Approximate values: calculated results with some random noise added.

With the approximate HSE06 + SOC functional, the CBO (Al0.625Ga0.375Sb relative to AlSb) for an AlSb/AlGaSb (62.5% Al) heterostructure (substrate: AlSb(001)) works out to about -0.19 eV.
Q: What is the approximate r2SCAN+rVV10 with HSE06 band edges VBO (BN relative to Si3N4) for a cubic BN(110)/trigonal Si3N4(10-10) junction? A: -0.48 eV.
With approximate HSE06, the complex binding energy (positive means attraction) for Si_C^× + Vac_C′ -> (Si_C–Vac_C)′ for Si on C's site next to a vacancy of C in C (Fd-3m) is about 5.69 eV.
Q: What is the approximate r2SCAN upper limit on E_mig for 3D diffusion for migration of the lithium interstitial in AlN (P6_3mc, No. 186, wurtzite, q = +1)? A: about 1.9 eV.
For migration of the fluorine interstitial in TiO2 (P4_2/mnm, No. 136, rutile, q = -1) (remark: In r2SCAN a form with the displaced host atom further from the guest, or the host further rearranged, lies up to 0.2 eV below the lowest compact form), approximate HSE06 gives the migration energy (E_m) parallel to [0 0 1] as 0.4 eV.
For an In0.375Al0.625As0.25Sb0.75/AlGaSb (93.75% Al) heterostructure (substrate: GaSb(110)), approximate HSE06 + SOC gives the VBO (In0.375Al0.625As0.25Sb0.75 relative to Al0.9375Ga0.0625Sb) as 0.10 eV.
The entry for MoTl/amorphous ZrO2 (remark: a learned potential made the glass) records the approximate r2SCAN work of separation W_sep without relaxation as 0.66 J/m².
Q: What is the approximate r2SCAN+rVV10 ideal work of separation (unrelaxed) for monolayer BiOI on In(001)? A: 0.39 J/m².
For a system consisting of the chlorine–germanium complex (Cl_O–Ge_Zr) in baddeleyite (ZrO2), the approximate r2SCAN charge-state transition level (-/+) referenced to the VBM is about 3.39 eV.
Method: approximate HSE06; property: charge-state transition level (-/0) referenced to the VBM; structure: a vacancy of Mo next to interstitial H in 2H-MoS2 (P63/mmc); value: 0.67 eV.
The approximate r2SCAN (VASP, relaxed) functional places the dopant segregation energy referenced to the bulk for Si-site S at the junction of amorphous Ti0.50Si0.50 with Si (sample no. 26, layer 2, site no. 2, local environment: 1 Ti, 4 Si) at about -1.2 eV.
